Task: estimate the ML-r2SCAN with HSE06 band edges result for a rhodium atom occupying an oxygen lattice site in RbH₂PO₃ (P2₁/c) (remark: further charges may be stable).
Answer: trap level Et − Ev (0/-1) 4.3 eV

Task: estimate the ML-r2SCAN+rVV10 with HSE06 band edges result for an indium antisite on the neodymium site in NdInS₃ (Pnma) (remark: further charges may be stable; 4f levels left out).
Answer: trap level Et − Ev (0/-1) 1.8 eV

Task: estimate the ML-r2SCAN+rVV10 with HSE06 band edges result for interstitial hydrogen in Cs₂S₃ (Cmc2₁) (remark: further charges may be stable).
Answer: trap level Et − Ev (0/-1) 1.3 eV

Q: What does ML-r2SCAN with HSE06 band edges give for a magnesium atom occupying a lanthanum lattice site in La₄Si₂O₇Se₃ (I4₁/amd) (remark: further charges may be stable)?
A: The trap level Et − Ev (0/-1) is 0.5 eV.